Compound	Symmetry	Method	Valence-band spin-splitting coefficient α [eV Å]
(C₆H₁₀O₄N₂)Br₂	P-1, #2	ML-r2SCAN+SOC	0.000
Ag5(PO4)Se	P4/nmm	ML-r2SCAN+SOC	0.000
CaAlGeH	P6₃mc, #186	ML-r2SCAN+SOC	0.099
Rb3CaF5	I4/mcm	ML-r2SCAN+SOC	0.000
Y₃Lu₂Cu₃S₁₀	P2₁/m, #11	ML-r2SCAN+SOC	0.000
CuTlRhO₃	C2/c, #15	ML-r2SCAN+SOC	0.000
Ca₄Zr₃SnW₆N₁₆	P-1, #2	ML-r2SCAN+SOC	0.000
CsAlF₄	P2₁/c, #14	ML-r2SCAN+SOC	0.000
C₆H₄Cl₂	P2₁/c, #14	ML-r2SCAN+SOC	0.000
C₄H₇OBr	P-1, #2	ML-r2SCAN+SOC	0.000
KSi₃O₅F₄H	P-1, #2	ML-r2SCAN+SOC	0.000
Rb₂Li₂GeSe₄	C2/c, #15	ML-r2SCAN+SOC	0.000